Read every value below as a machine-learned estimate of what the stated method would give, not as a calculation or measurement. Some random noise has been added.

The short answer is that the ML-predicted HSE06 binding energy (cost of moving the two defects far apart, all species neutral) for the defect formed when a vacant O site captures the Ru_i defect in rutile TiO2 is 0.51 eV.
We report the ML-predicted HSE06 pair binding strength (energy by which the neutral pair lies below its separate neutral constituents) for a single Nb interstitial trapped at the O vacancy in α-quartz SiO2 as about 3.3 eV.
Within ML-predicted HSE06, the neutral-state binding energy for the W_Cd substitutional defect and a single Ga atom replacing Cd in adjacent positions in the zinc-blende CdTe lattice comes to 0.2 eV.
Estimated neutral-state binding energy for the 1NN complex of the V_Y defect with one Ga atom in place of a host Y atom in Y2O3 (Ia-3) (ML-predicted HSE06): 0.0 eV.
If ML-predicted HSE06 is used for substitutional In on the Mo site and an extra Mn atom between lattice sites side by side in bulk 2H-MoS2, the resulting pair binding energy (energy of the isolated neutral defects minus that of the neutral pair) is about 1.5 eV.
System: the In-on-W substitution in the first coordination shell of the Na interstitial in bulk 2H-WSe2; functional: ML-predicted HSE06; association energy (energy released on pairing, with all species neutral): about 1.40 eV.
Evaluating the binding energy (drop in energy from two distant neutral defects to one neutral pair) for zinc-blende ZnTe containing a single Cu interstitial and interstitial Au as nearest neighbours with ML-predicted HSE06 gives 1.6 eV.
The pair binding energy (neutral charge states, negative if unbound) obtained with ML-predicted HSE06 for S on the O sublattice directly beside Mo on the Si sublattice in hafnon, HfSiO4 is about 1.06 eV.
For the Ti interstitial with the Al-on-Ga substitution as its nearest neighbour in zinc-blende GaSb (remark: all defects neutral), ML-predicted HSE06 gives the defect-defect binding energy as 0.4 eV.
Modelling the 1NN complex of a single Cu interstitial with substitutional Ru on the Al site in θ-Al2O3 with ML-predicted HSE06, one finds that the pair binding energy (neutral charge states, negative if unbound) is about 1.10 eV.
The entry for Ti at an interstitial site and H at an interstitial site on neighbouring sites in β-Si3N4 records the ML-predicted HSE06 binding energy (energy released when two neutral defects form a neutral pair) as 2.2 eV.
For interstitial O paired with Bi at a site normally held by O at nearest-neighbour distance in hafnon, HfSiO4, we find the ML-predicted HSE06 pair dissociation energy (energy needed to split the neutral pair into isolated neutral defects) to be about 3.0 eV.
The table lists the ML-predicted HSE06 binding energy (energy released when two neutral defects form a neutral pair) for a pair of adjacent defects in β-Ga2O3 comprising the Cr interstitial and F at an interstitial site as 4.1 eV.
